Estimated by a model fitted to DFT

diamond (C), nearest-neighbor pair of interstitial Na and a S_C substitution by ML-estimated HSE06 (remark: shallow levels aren't counted) => transition level above valence band (+3/+2) 0.88 eV
InGaZnO4 [P2/m], As on In's site next to Ti on Ga's site, an ordered alloy by ML-estimated HSE06 (remark: shallow levels aren't counted) => transition level above valence band (+3/+1) 2.21 eV